Surrogate-model predictions

4H-silicon carbide, Zn-Si pair (Zn<sub>C</sub>–Si<sub>i</sub>) by surrogate DFT-HSE06 => E<sub>b</sub> for (Zn<sub>C</sub>-Si<sub>i</sub>)<sup>+</sup> formed from Zn<sub>C</sub><sup>-</sup> + Si<sub>i</sub><sup>2+</sup> (positive = bound) 2.93 eV
diamond cubic Si (space group Fd-3m), Ge on Si's site next to interstitial vanadium (V, which isn't a vacancy) by ML-DFT-HSE06 => E<sub>b</sub> for neutral pair from neutral constituents (positive = bound) 0.03 eV
wurtzite AlN (space group P63mc), Be on Al's site next to Sc on Al's site by ML-predicted DFT-HSE06 => E<sub>b</sub> for neutral pair from neutral constituents (positive = bound) 0.12 eV
rutile tin dioxide (space group P4<sub>2</sub>/mnm, tetragonal), Si-Fe pair (Si<sub>Sn</sub>–Fe<sub>i</sub>) by ML-DFT-HSE06 => E<sub>b</sub> for neutral pair from neutral constituents (positive = bound) 0.55 eV
alpha-gallium nitride, C-F pair (C<sub>N</sub>–F<sub>i</sub>) by ML-estimated DFT-HSE06 => E<sub>b</sub> for (C<sub>N</sub>-F<sub>i</sub>)<sup>2-</sup> formed from C<sub>N</sub><sup>-</sup> + F<sub>i</sub><sup>-</sup> (positive = bound) -0.46 eV
alpha-quartz germanium dioxide, Na-Cr pair (Na<sub>Ge</sub>–Cr<sub>i</sub>) by ML-estimated DFT-HSE06 => E<sub>b</sub> for neutral pair from neutral constituents (positive = bound) 7.13 eV
alpha-quartz SiO2 (space group P3221), O on Si's site next to interstitial Fe by ML-DFT-HSE06 => E<sub>b</sub> for (O<sub>Si</sub>-Fe<sub>i</sub>)<sup>+</sup> formed from O<sub>Si</sub><sup>0</sup> + Fe<sub>i</sub><sup>+</sup> (positive = bound) 2.83 eV
beta-gallium oxide, Cl-Li pair (Cl<sub>O</sub>–Li<sub>Ga</sub>) by ML-estimated DFT-HSE06 => E<sub>b</sub> for neutral pair from neutral constituents (positive = bound) 4.23 eV
zinc-blende SiGe (space group F-43m, cubic), Mg-O pair (Mg<sub>Si</sub>–O<sub>i</sub>), an ordered alloy by ML-predicted DFT-HSE06 => E<sub>b</sub> for neutral pair from neutral constituents (positive = bound) 0.71 eV
hexagonal lanthanum oxide, Ba-O pair (Ba<sub>La</sub>–O<sub>i</sub>) by ML-DFT-HSE06 => E<sub>b</sub> for neutral pair from neutral constituents (positive = bound) 0.59 eV
zinc-blende cadmium telluride, Ag-As pair (Ag<sub>Cd</sub>–As<sub>Te</sub>) by ML-predicted DFT-HSE06 => E<sub>b</sub> for (Ag<sub>Cd</sub>-As<sub>Te</sub>)<sup>-</sup> formed from Ag<sub>Cd</sub><sup>0</sup> + As<sub>Te</sub><sup>-</sup> (positive = bound) 0.18 eV
theta-alumina, In-Li pair (In<sub>Al</sub>–Li<sub>Al</sub>) by estimated DFT-HSE06 => E<sub>b</sub> for neutral pair from neutral constituents (positive = bound) 0.11 eV